Estimated by a model fitted to DFT

{"compound": "SnO2", "space_group": "P42/mnm", "system": "interstitial Mo diffusion, rutile, charge +2", "method": "surrogate HSE06", "long-range migration barrier [eV]": 1.5}
{"compound": "wurtzite GaN", "system": "Cl_N-S_N pair", "method": "ML-HSE06", "pair binding energy at total charge +3 [eV]": -0.86}
{"compound": "HfO2", "space_group": "Pca21", "system": "complex of P on the Hf site and a Mn interstitial", "method": "ML-predicted HSE06", "binding energy (positive if they attract) (P_Hf(+1) + Mn_i(0) → P_Hf–Mn_i(+1)) [eV]": 1.2}
{"compound": "α-quartz SiO2", "system": "As on O's site next to P on O's site", "method": "surrogate HSE06", "binding energy (positive if they attract) (between neutral defects) [eV]": 2.74}
{"compound": "zinc-blende InP", "system": "single Al atom replacing In in the first coordination shell of one P atom in place of a host In atom", "method": "ML-HSE06", "binding energy with pair and constituents neutral [eV]": 0.11}
{"compound": "AlAs", "space_group": "F-43m", "system": "Br migration by the interstitial mechanism, zinc-blende, charge -1", "method": "surrogate r2SCAN", "migration barrier [eV]": 1.27}
{"compound": "α-Al2O3", "system": "As on Al's site next to Ca on Al's site", "method": "estimated HSE06", "complex binding energy, As_Al(+2) + Ca_Al(+1) → As_Al–Ca_Al(+3) [eV]": -0.06}
{"compound": "bixbyite Sc2O3", "system": "Si_Sc-Ta_Sc pair", "method": "surrogate HSE06", "binding energy (positive if they attract) (between neutral defects) [eV]": 0.81}
{"compound": "monoclinic ZrO2", "system": "As substituting for Zr with Ga occupying one O site as its nearest neighbour", "method": "ML-HSE06", "remark": "shallow levels aren't counted", "(+6/+4) level measured from the valence band maximum [eV]": 1.51}
{"compound": "HfSiO4", "space_group": "I41/amd", "system": "extra, interstitial F atom beside As at a Si site", "method": "ML-predicted HSE06", "remark": "shallow levels aren't counted", "E_C − ε(+1/0) [eV]": 6.35}
{"compound": "cubic zinc sulfide", "system": "vanadium in an interstitial position paired with the zinc vacancy", "method": "ML-predicted HSE", "remark": "shallow levels aren't counted", "transition level above valence band (0/-1) [eV]": 2.4}
{"compound": "beta-Si3N4", "system": "C_Si-Y_Si complex", "method": "ML-HSE06", "E_B (neutral) [eV]": 1.55}